Surrogate-model predictions

{"compound": "4H-silicon carbide", "space_group": "P6₃mc", "system": "Mn–Ga defect pair (Mn_Si–Ga_Si)", "method": "ML-predicted HSE06", "binding energy of the complex for (Ga_Si-Mn_Si)²⁻ from Ga_Si⁻ + Mn_Si⁻ (positive means attraction) [eV]": -0.49}
{"compound": "HfO2", "space_group": "Pca21", "system": "Sn on Hf's site next to interstitial H", "method": "estimated HSE06", "binding energy of the complex for EF at midgap (positive means attraction) [eV]": 0.15}